Values estimated by a neural network for real and hypothetical materials (not simulated directly)

Within ML-DFT-r2SCAN, one cobalt and one silicon atom with their lattice sites swapped in Co₂CaSi₂ (#139) (charge: 0) is found to have a defect formation energy E_form of a closely spaced antisite pair of 3.02 eV. One iron and one scandium atom with their lattice sites swapped in Bi₂FeSc₈ (#71) (charge: 0) was studied in ML-DFT-r2SCAN, where its defect formation energy E_form of a closely spaced antisite pair equals 1.79 eV. One silver and one magnesium atom with their lattice sites swapped in AlMg₂AgSe₄ (#121) (charge: 0) was studied in ML-DFT-r2SCAN, where its defect formation energy E_form of a closely spaced antisite pair equals 0.49 eV. Within ML-DFT-r2SCAN, one sodium and one oxygen atom with their lattice sites swapped in WNaSbO₆ (#74) (charge: 0) is found to have a defect formation energy E_form of a closely spaced antisite pair of 4.01 eV.